At the ML-HSE level, the (0001) surface of ScInO3 [R-3] (from the bulk band edges) shows an ionization energy of 7.0 eV.
According to ML-r²SCAN+rVV10, a (001)-oriented surface of orthorhombic Cr2TlPuBr10 [No. 38] (from the bulk band edges) has an ionization energy of 6.3 eV.
At the ML-HSE level, a (20-1)-oriented surface of monoclinic C16H12BrN [No. 5] (from the bulk band edges) shows an ionization energy of 5.8 eV.
According to ML-HSE, the (001) surface of NaVH3BP2O10 [C2/c] (from the bulk band edges) has an ionization energy of 7.3 eV.
According to ML-HSE, a (001)-oriented surface of tetragonal titanium dioxide [No. 130] (from the bulk band edges) has an ionization energy of 8.3 eV.
According to ML-r²SCAN, a (001)-oriented surface of monoclinic SnAg2TeO6 [No. 12] (from the bulk band edges) has an ionization energy of 5.5 eV.
According to ML-r²SCAN, the (111) surface of Sr(SCN)2 [C2/c] (from the bulk band edges) has an ionization energy of 6.8 eV.
According to ML-r²SCAN, a (111)-oriented surface of cubic palladium dioxide [No. 225] (from the bulk band edges) has an ionization energy of 7.7 eV.
At the ML-r²SCAN+rVV10 level, a (010)-oriented surface of monoclinic As12PdSe2O26 [No. 12] (from the bulk band edges) shows an ionization energy of 6.0 eV.
According to ML-r²SCAN, the (100) surface of Ca4ZrN4 [P21/c] (from the bulk band edges) has an ionization energy of 2.7 eV.
According to ML-HSE, a (001)-oriented surface of triclinic SrZrV2O8 [No. 2] (from the bulk band edges) has an ionization energy of 8.0 eV.
According to ML-HSE, a (010)-oriented surface of monoclinic CuAgS4 [No. 13] (from the bulk band edges) has an ionization energy of 5.4 eV.